Surrogate-model predictions

Formula & Method & Remark & Separation work [J/m2] \\
\hline
cubic ZrW$_{2}$(100) on tetragonal SrZnF$_{4}$(001) & surrogate r2SCAN+rVV10 & this method failed a lab check: work of separation & 1.9 \\